A fitted model's guesses for materials that may not exist (not first-principles results):

[ML-r²SCAN] NW in Pm-3m, cubic, (111)-oriented surface: work function = 5.12 eV
[ML-HSE] Mn3O2F4 in P-1: estimated band gap = 1.32 eV
[ML-r2SCAN+rVV10] ML WSi2N4 in contact with AuIn2 (111): unrelaxed work of separation = 0.30 J/m²
[ML-r2SCAN+rVV10] Ag3B4Se14Tl in C2/c, monoclinic, (100)-oriented surface: surface energy = 0.24 J/m²